These calculated values have been blurred a little, so none is exact

formula  symmetry  system  method  remark  result
diamond cubic elemental silicon  Fd-3m, cubic  (Sn_Si–Co_i) defect complex  approximate DFT-HSE06  at or just beyond a band edge in HSE06  transition level ε(+/0) measured from the VBM 1.05 eV
wurtzite aluminium nitride  P6_3mc, hexagonal  (B_Al–N_i) defect complex  approximate DFT-HSE06  -  transition level ε(0/-) measured from the VBM 2.83 eV
4H-carborundum  -  (S_C–C_i) defect complex  approximate DFT-HSE06  S_C–C_i(0) has rearranged away from the named sites; S_C–C_i(-1) has rearranged away from the named sites  transition level ε(0/-) measured from the VBM 2.96 eV
wurtzite GaN  P63mc  As on N's site next to Cd on Ga's site  approximate DFT-HSE06  As_N–Cd_Ga can rearrange into a lower defect  transition level ε(+/0) measured from the VBM 0.31 eV
alpha-aluminum(III) oxide  R-3c, rhombohedral  (Y_Al–V_Al) defect complex  approximate DFT-HSE06  Y_Al–v_Al can rearrange into a lower defect  transition level ε(0/-) measured from the VBM 1.46 eV
hafnium zirconate (HfZrO4)  Pc, monoclinic  (La_Zr–Y_Zr) defect complex, modeled as an ordered alloy  approximate DFT-HSE06  the host may rearrange around La_Zr–Y_Zr(+2); the host may rearrange around La_Zr–Y_Zr(+1)  transition level ε(2+/+) measured from the VBM 0.69 eV
baddeleyite (zirconium(IV) oxide)  -  (Hf_Zr–Si_Zr) defect complex  approximate DFT-HSE06  some electrons of Hf_Zr–Si_Zr(-2) may be the host's own  transition level ε(-/2-) measured from the VBM 4.96 eV
red copper oxide (Cu2O)  Pn-3m, cubic  (Cl_O–H_i) defect complex  approximate DFT-HSE06  -  transition level ε(-/2-) measured from the VBM 2.21 eV